formula & space group & method & high-frequency dielectric constant \\
\hline
tetragonal PbNa6O5 & I4mm & ML-DFT-HSE06 & 3.08 \\